Estimated by a model fitted to DFT

{"formula": "monoclinic Ga2O3", "case": "Be on the Ga sublattice adjacent to Mo substituting for Ga", "xc": "ML-estimated HSE06", "remark": "shallow levels aren't counted", "transition level for +2/+1 relative to the VBM [eV]": 1.79}
{"formula": "α-Al2O3", "case": "Fe in place of one Al atom paired with Hf substituting for Al", "xc": "surrogate HSE06", "fixed-charge binding energy (q = +2) [eV]": -0.22}
{"formula": "bulk 2H-WS2", "case": "selenium substituting for sulfur paired with a Si_W substitution", "xc": "ML-estimated HSE06", "equilibrium binding energy at the conduction band's bottom [eV]": -0.04}
{"formula": "zinc-blende GaAs", "sg": "F-43m", "case": "Sc on Ga's site next to Ta on Ga's site", "xc": "ML-predicted HSE06", "binding energy of the pair in charge state +2 [eV]": 0.04}
{"formula": "C", "case": "Ru_i with charge +2, diamond-cubic", "xc": "ML-predicted HSE06", "kinetic barrier to long-range diffusion [eV]": 3.21}
{"formula": "rock-salt MgO", "case": "-1 state of Y_Mg with a neighbouring V_Mg", "xc": "ML-predicted HSE06", "migration energy [eV]": 2.83}
{"formula": "anatase TiO2", "case": "In_Ti substitutional defect as a nearest neighbour of one W atom in place of a host Ti atom", "xc": "ML-HSE06", "remark": "shallow levels aren't counted", "ε(+2/+1) referenced to the valence band edge [eV]": 0.61}
{"formula": "diamond cubic Si", "case": "Fe_i-Mn_i pair", "xc": "surrogate HSE06", "binding energy (positive if they attract) (Fe_i(0) + Mn_i(+1) → Fe_i–Mn_i(+1)) [eV]": 0.63}
{"formula": "polar orthorhombic HfO2", "sg": "Pca21", "case": "Mn on Hf's site next to S on O's site", "xc": "estimated HSE06", "remark": "shallow levels aren't counted", "-2/-3 ionization level above the VBM [eV]": 4.89}
{"formula": "low quartz (SiO2)", "case": "P_Si-Re_Si complex", "xc": "ML-HSE06", "fixed-charge binding energy for P_Si(-1) + Re_Si(0) → P_Si–Re_Si(-1) [eV]": 1.39}
{"formula": "cuprite Cu2O", "case": "Ti substituting for Cu directly beside H at an interstitial site", "xc": "surrogate HSE06", "energy lowering upon pairing, Ti_Cu(+1) + H_i(+1) → Ti_Cu–H_i(+2) [eV]": -0.44}
{"formula": "monoclinic ZrO2", "case": "B on Zr's site next to O on Zr's site", "xc": "ML-estimated HSE06", "remark": "shallow levels aren't counted", "location of ε(+1/0) above the valence band edge [eV]": 1.34}
{"formula": "3C-SiC", "case": "interstitial Cr atoms in charge state 0", "xc": "ML-HSE06", "long-range migration barrier [eV]": 3.23}
{"formula": "wurtzite GaN", "case": "Na_Ga-H_i pair", "xc": "surrogate HSE06", "neutral complex dissociation energy [eV]": 4.42}
{"formula": "β-Si3N4", "case": "Zn on Si's site next to interstitial Li", "xc": "estimated HSE06", "binding energy (positive if they attract) (Zn_Si(0) + Li_i(+1) → Zn_Si–Li_i(+1)) [eV]": 0.45}
{"formula": "wurtzite ZnO", "case": "F on the O sublattice in the first coordination shell of the Zn_i defect", "xc": "ML-estimated HSE06", "binding energy at E_F = the conduction band's bottom [eV]": -0.36}
{"formula": "zinc-blende InP", "case": "B replacing an In atom paired with an In vacancy", "xc": "estimated HSE06", "remark": "shallow levels aren't counted", "energy of the -2/-3 transition above the valence band top [eV]": 1.06}
{"formula": "2H-WSe2", "case": "K on W's site next to O on Se's site", "xc": "ML-predicted HSE06", "equilibrium binding energy at the valence band's top [eV]": 1.35}
{"formula": "BAs", "sg": "F-43m", "case": "interstitial Ca in charge state +2, zinc-blende", "xc": "surrogate r2SCAN", "migration barrier [eV]": 1.94}
{"formula": "tetragonal SrTiO3", "sg": "I4/mcm", "case": "Li in place of one Sr atom paired with substitutional Ta on the Sr sublattice", "xc": "surrogate HSE06", "stabilization energy of the pair in Li_Sr(0) + Ta_Sr(+3) → Li_Sr–Ta_Sr(+3) [eV]": 0.11}
{"formula": "crystalline InGaZnO4, with Ga and Zn ordered in rows", "case": "nearest-neighbour configuration of Na on the Ga sublattice and a single Mg atom replacing Zn", "xc": "ML-HSE06", "binding energy (positive if they attract) (Fermi level at mid-gap) [eV]": -0.01}
{"formula": "Y2O3", "sg": "Ia-3", "case": "mobile interstitial P carrying total charge +1, bixbyite", "xc": "estimated HSE06", "migration barrier [eV]": 1.59}
{"formula": "zinc-blende AlAs", "case": "P_As–V_As pair in charge state +1", "xc": "surrogate HSE06", "diffusion barrier [eV]": 2.59}
{"formula": "zinc-blende GaP", "case": "Ni interstitial beside Be at a Ga site", "xc": "estimated HSE06", "defect-pair binding energy for Be_Ga(-1) + Ni_i(+2) → Be_Ga–Ni_i(+1) [eV]": 1.11}
{"formula": "2H-MoS2", "sg": "P63/mmc", "case": "N at a site normally held by S immediately neighbouring a single Sc atom replacing Mo", "xc": "estimated HSE06", "neutral complex dissociation energy [eV]": 0.59}
{"formula": "In0.5Ga0.5As, with In and Ga in alternate (001) planes (the real alloy is mostly random)", "case": "Ge substituting for Ga adjacent to substitutional Mg on the Ga site", "xc": "ML-estimated HSE06", "binding energy of the neutral pair [eV]": 0.89}
{"formula": "rhombohedral LaAlO3", "case": "extra Cr atom between lattice sites directly beside Sr substituting for La", "xc": "ML-estimated HSE06", "pair binding energy (Sr_La(-1) + Cr_i(+2) → Sr_La–Cr_i(+1)) [eV]": 0.57}
{"formula": "bixbyite In2O3", "case": "Sn_In-Cu_i complex", "xc": "ML-predicted HSE06", "binding energy with pair and constituents neutral [eV]": -0.3}
{"formula": "germanium", "case": "extra N atom between lattice sites directly beside the Li_i defect", "xc": "ML-predicted HSE06", "reaction energy gain for Li_i(+1) + N_i(-1) → Li_i–N_i(0) [eV]": 1.05}
{"formula": "W", "sg": "Im-3m", "case": "vacancy-mediated Ge diffusion, bcc, on W's site, paired with a vacancy of W", "xc": "ML-r2SCAN", "energy barrier for diffusion (excluding formation) [eV]": 2.2}
{"formula": "HfSiO4", "sg": "I41/amd", "case": "Re at a site normally held by Si paired with interstitial Fe at nearest-neighbour distance", "xc": "ML-estimated HSE06", "remark": "shallow levels aren't counted", "location of ε(-2/-3) above the valence band edge [eV]": 6.56}
{"formula": "ZnTe", "sg": "F-43m", "case": "Zr(i) carrying total charge +4, zinc-blende", "xc": "estimated r2SCAN", "migration barrier [eV]": 1.71}